## amorphous Si59La35Ga6 oxide
ML-r²SCAN results
remark: a learned potential made the glass
predicted band gap E_g including band-tail states: 4.52 eV

## amorphous Zr0.9La0.1O1.95 on Si3Ge
ML-r2SCAN with hybrid band edges results
remark: a learned potential made the glass; this method failed a lab check
conduction-band edge of the insulator above that of the semiconductor: 1.46 eV